Machine-learning estimates for real and hypothetical materials (not simulated directly).

[ML-r2SCAN] SrLa4Co2 in P-1: bulk modulus B = 22.5 GPa
[ML-r2SCAN+rVV10] CdP2(110) on tetragonal BaTiO3(110) (remark: this method failed a lab check): work of separation = 0.86 J m-2
[ML-r2SCAN] Sr2La2Hf3Ta3N10 in Imma, (103) surface: electron work function = 2.50 eV
[ML-r2SCAN+rVV10] melt-quenched amorphous aluminum-selenium (24 at.% Al and 76 at.% Se) (remark: a learned potential made the glass): mass density (ρ) = 3.98 g/cm^3
[ML-r2SCAN] TlWTaO6 in C2: ε_s = 26.1
[ML-HSE06] LaSiTe3 in P21/c: estimated E_g = 1.95 eV
[ML-r2SCAN+rVV10] InNbO4(010) on hexagonal CdS(10-10) (remark: this method failed a lab check): work of separation = 0.70 J m-2
[ML-HSE06+SOC] In0.75Ga0.25As0.5625P0.4375/Mg0.5Zn0.5Se heterojunction on AlAs0.9375Sb0.0625(001) (remark: this method failed a lab check): band offset VBM(first layer) − VBM(second layer) = 1.29 eV